compound  symmetry  method  highest polar longitudinal optical phonon frequency [cm-1]
C10H8ClMnN3O2  P-1, no. 2  ML-r2SCAN  3338
BiMoO4I  C2/m, no. 12  ML-r2SCAN  926
barium bismuth antimonide Ba3BiSb2  P2_12_12, no. 18  ML-r2SCAN+rVV10 and r2SCAN  141
Ra2Cu(PO4)2  C2/m, no. 12  ML-r2SCAN and HSE06  1179
Ba7CoFe6F34  C2/m  ML-r2SCAN+U and HSE06  609
Mg4N2Se  Cmcm  ML-r2SCAN  671
lutetium yttrium oxide Lu5Y3O12  I2_12_12_1, no. 24  ML-r2SCAN  621
BeSc2Te3S  P1, no. 1  ML-r2SCAN+rVV10 and r2SCAN  531
potassium indium selenide KInSe2  I4/mcm, no. 140  ML-r2SCAN and r2SCAN+rVV10  233
Ca3Sc2PdRhO10  P1, no. 1  ML-r2SCAN and HSE06  736
Ba4TiO6  P21212  ML-r2SCAN  717
Co(BC4N4)2·2H2O  C2, no. 5  ML-r2SCAN and r2SCAN+rVV10  3279
HgAl2SeTe3  P1, no. 1  ML-r2SCAN  365
Na3VOTe3  P-3, no. 147  ML-r2SCAN  766
bismuth copper sulfide BiCuS2  R-3m, no. 166  ML-r2SCAN and r2SCAN+rVV10  380
strontium niobium nitride SrNb2N4  Cc, no. 9  ML-r2SCAN  925